Estimated by a model fitted to DFT

According to ML-estimated HSE06, Cr_i(0) in GeO2 (rutile) has an energy barrier for diffusion (excluding formation) of 1.13 eV.
According to surrogate HSE06, zirconium at a gallium site next to a missing arsenic atom in CuAu-I ordered InGaAs2 (P-4m2) (an ordered alloy) has a charge-conserving binding energy for Zr_Ga(+1) + v_As(+1) + 2 e⁻ → Zr_Ga–v_As(0) of 0.31 eV.
According to ML-HSE06, substitutional Mn on the Hf site immediately neighbouring Na substituting for Zr in Hf0.5Zr0.5O2 in hafnia's polar orthorhombic form, with Hf and Zr in alternate (001) planes (remark: shallow levels aren't counted) has a ε(-4/-5) − E_V of 3.43 eV.
At the ML-HSE06 hybrid DFT level, a complex of an interstitial vanadium atom and C at the Ga position in wurtzite gallium nitride shows an E_bind (neutral defects, energy cost of separating the pair) of 2.49 eV.